Learned estimates of DFT results for known or invented materials (not simulated directly).

compound	space group	case	method	E_form [eV]
Zr2WNi9	R3m	neutral vacant Ni site, at the Ni-rich extreme	ML-r²SCAN	1.45
Er3AsC	Pm-3m	neutral vacant As site, at the As-rich extreme	ML-r²SCAN	4.22
BaSn4O9	Pmmn	neutral Ba vacancy, Ba-rich	ML-r²SCAN	10.91
Sr2BaWO6	P2_1/c	neutral vacant Sr site, at the Sr-rich extreme	ML-r²SCAN	8.46
Na2CdGeO4	I-42m	neutral vacant Na site, at the Na-rich extreme	ML-r²SCAN	4.45
Co2CuIn	P4/mmm	neutral Cu vacancy, Cu-rich	ML-r²SCAN	0.83
ordered SiTe0.4Se1.6	I-4	neutral vacant Si site, at the Si-rich extreme	ML-r²SCAN	1.98
TaMnGe	P-62m	neutral vacant Ge site, at the Ge-rich extreme	ML-r²SCAN	2.35
Sr2Ir5B4	Pbam	neutral vacant Ir site, at the Ir-rich extreme	ML-r²SCAN	2.39
NiCo3Pt2	P2/c	neutral Ni vacancy, Ni-rich	ML-r²SCAN	1.45
Sr2Pb3O8	C2/m	neutral vacant O site, at the O-rich extreme	ML-r2SCAN+rVV10	2.17
MnGe4Se3S9	P2_1/c	neutral vacant Ge site, at the Ge-rich extreme	ML-r2SCAN+rVV10	1.98
BaScMgSn2	I-4m2	neutral Sc vacancy, Sc-rich	ML-r²SCAN	1.66
AgNb3O8	Ibam	neutral vacant O site, at the O-rich extreme	ML-r²SCAN	3.90
BiBC6S3N2	P2_1/c	neutral vacant N site, at the N-rich extreme	ML-r²SCAN	3.51
AlGa3Se4	P-3	neutral Se vacancy, Se-rich	ML-r2SCAN+rVV10	3.09